{"formula": "SnS", "sg": "Pnma", "case": "Au on Sn's site, in the growth that favours it most", "xc": "ML-r²SCAN+rVV10 with HSE06 band edges", "remark": "further charges may be stable", "formation energy with Fermi level at valence band top (charge -1) [eV]": 1.32}
{"formula": "CdSbS2Cl", "sg": "Pnma", "case": "Er on Cd's site, in the growth that favours it most", "xc": "ML-r²SCAN with HSE06 band edges", "remark": "further charges may be stable", "formation energy with Fermi level at valence band top (charge -1) [eV]": 3.80}
{"formula": "YH3", "sg": "P-1, triclinic", "case": "Y interstitial, in the growth that favours it most", "xc": "ML-r²SCAN with HSE06 band edges", "remark": "further charges may be stable", "formation energy with Fermi level at valence band top (charge -1) [eV]": 6.79}
{"formula": "spinel ZnRh2O4", "case": "Br incorporated on the O sublattice, in the growth that favours it most", "xc": "ML-r²SCAN with HSE06 band edges", "remark": "further charges may be stable", "formation energy with Fermi level at valence band top (charge -1) [eV]": 6.25}
{"formula": "BaCu2SnSeS3", "sg": "P1, triclinic", "case": "H in an interstitial position, in the growth that favours it most", "xc": "ML-r²SCAN+rVV10 with HSE06 band edges", "remark": "further charges may be stable", "formation energy with Fermi level at valence band top (charge -1) [eV]": 2.78}
{"formula": "AlSiP3", "sg": "Pnma, orthorhombic", "case": "H in an interstitial position, in the growth that favours it most", "xc": "ML-r²SCAN with HSE06 band edges", "remark": "further charges may be stable", "formation energy with Fermi level at valence band top (charge -1) [eV]": 2.75}
{"formula": "Sc3CrAg4S8", "sg": "C2", "case": "Sr on Ag's site, in the growth that favours it most", "xc": "ML-r²SCAN with HSE06 band edges", "remark": "further charges may be stable", "formation energy with Fermi level at valence band top (charge -1) [eV]": 4.34}
{"formula": "Tl3SbS3", "sg": "R3m, rhombohedral", "case": "As incorporated on the S sublattice, in the growth that favours it most", "xc": "ML-r²SCAN+rVV10 with HSE06 band edges", "remark": "further charges may be stable", "formation energy with Fermi level at valence band top (charge -1) [eV]": 1.74}